Formula & Method & Remark & Work of separation [J m-2] \\
\hline
bilayer LiTi2O4(OH) & ML-r²SCAN+rVV10 & this method failed a lab check & 0.483 \\
bilayer VO(OH)2 & ML-r²SCAN+rVV10 & this method failed a lab check & 0.933 \\
bilayer LiIO2 & ML-r²SCAN+rVV10 & this method failed a lab check & 0.415 \\
bilayer TaCl2Br2 & ML-r²SCAN+rVV10 & this method failed a lab check & 0.204 \\
bilayer NiS & ML-r²SCAN+rVV10 & this method failed a lab check & 0.454 \\
bilayer Pt2AsSe2 & ML-r²SCAN+rVV10 & this method failed a lab check & 0.464 \\
bilayer NbOBr2 & ML-r²SCAN+rVV10 & this method failed a lab check & 0.226 \\
bilayer PuAgP2Se6 & ML-r²SCAN+rVV10 & this method failed a lab check & 0.261 \\
bilayer Pb5S2Br6 & ML-r²SCAN+rVV10 & this method failed a lab check & 0.256 \\
bilayer As2S3 & ML-r²SCAN+rVV10 & this method failed a lab check & 0.261 \\
bilayer HfZrS6 & ML-r²SCAN+rVV10 & this method failed a lab check & 0.325 \\
bilayer LiPH2O2 & ML-r²SCAN+rVV10 & this method failed a lab check & 0.153 \\
bilayer WSSe & ML-r²SCAN+rVV10 & this method failed a lab check & 0.353 \\
bilayer Pt2SbTe2 & ML-r²SCAN+rVV10 & this method failed a lab check & 0.559 \\
bilayer Sr(OH)2 & ML-r²SCAN+rVV10 & this method failed a lab check & 0.477 \\
bilayer Al2Ge4O11 & ML-r²SCAN+rVV10 & this method failed a lab check & 0.335 \\
bilayer LuTe2O & ML-r²SCAN+rVV10 & this method failed a lab check & 0.402 \\
bilayer Sb2PS2 & ML-r²SCAN+rVV10 & this method failed a lab check & 0.344 \\
bilayer MoAg2S4 & ML-r²SCAN+rVV10 & this method failed a lab check & 0.247 \\
bilayer TaO2Cl2 & ML-r²SCAN+rVV10 & this method failed a lab check & 0.225 \\
CaI2 bilayer (space group No. 166) & ML-r²SCAN+rVV10 & this method failed a lab check & 0.163 \\
bilayer SiP & ML-r²SCAN+rVV10 & this method failed a lab check & 0.255 \\
bilayer Bi2Se3 & ML-r²SCAN+rVV10 & this method failed a lab check & 0.287 \\
bilayer CdTe & ML-r²SCAN+rVV10 & this method failed a lab check & 0.273 \\